Machine-learning estimates, not calculations

surrogate r2SCAN+rVV10 gives tetragonal FePd (001) grown on kesterite Cu2ZnGeTe4 (001) (remark: this method failed a lab check: work of separation) an interfacial work of separation of 2.37 J/m².
surrogate r2SCAN+rVV10 gives rhombohedral CaCN2 (01-12) grown on rhombohedral LaAlO3 (11-20) an interfacial work of separation of 1.06 J/m².
surrogate r2SCAN+rVV10 predicts that orthorhombic V6Si5 (010) grown on cubic SrO (100) (remark: this method failed a lab check: work of separation) has an interfacial work of separation of 1.25 J/m².
surrogate r2SCAN+rVV10 predicts that tetragonal ZrO2 (100) grown on rhombohedral Ba3W2O9 (01-12) has an interfacial work of separation of 1.09 J/m².
surrogate r2SCAN+rVV10 gives C15 MgCu2 (110) grown on rhombohedral InSe (0001) (remark: this method failed a lab check: work of separation) an interfacial work of separation of 0.83 J/m².
surrogate r2SCAN+rVV10 gives tetragonal ZrO2 (001) grown on tetragonal ThOSe (001) an interfacial work of separation of 0.34 J/m².
surrogate r2SCAN+rVV10 gives CsCl-type TmTl (100) grown on hexagonal Y5Ge3 (10-10) an interfacial work of separation of 2.42 J/m².
surrogate r2SCAN+rVV10 gives tetragonal Y2BiO2 (101) grown on orthorhombic Pd3Te2 (110) an interfacial work of separation of 1.55 J/m².